Surrogate-model predictions

Q: What does surrogate r2SCAN+rVV10 give for rhombohedral InSe (0001)/trigonal La2O3 (0001)?
A: The W_sep is 0.39 J/m².

Task: estimate the surrogate r2SCAN+rVV10 result for rhombohedral Sb2Te3 (0001)/trigonal Li2CeN2 (0001).
Answer: W_sep 0.47 J/m²

Q: What does surrogate r2SCAN+rVV10 give for tetragonal Ta2B (211)/trigonal Tm2O2S (0001) (remark: this method failed a lab check: work of separation)?
A: The W_sep is 2.56 J/m².

Task: estimate the surrogate r2SCAN+rVV10 result for cubic CaS (100)/orthorhombic In4Se3 (010).
Answer: W_sep 0.34 J/m²